Machine-learning estimates, not calculations

| formula | space group | case | functional | remark | result |
|---|---|---|---|---|---|
| monoclinic ZrO2 | P21/c | C on O's site next to In on Zr's site | ML-estimated HSE06 | shallow levels aren't counted | (+/0) defect level below the bottom of the conduction band 2 eV |
| hafnon (HfSiO4) | - | indium substituting for silicon complexed with a hafnium-site vacancy | ML-estimated HSE06 | shallow levels aren't counted | (-/3-) defect level below the bottom of the conduction band 5.07 eV |
| monoclinic HfO2 | P21/c | Sn on Hf's site next to interstitial C | ML-HSE06 | shallow levels aren't counted | (4+/2+) defect level below the bottom of the conduction band 3.02 eV |
| wurtzite AlN | P63mc | O on N's site next to P on Al's site | ML-HSE06 | shallow levels aren't counted | (+/-) defect level below the bottom of the conduction band 1.32 eV |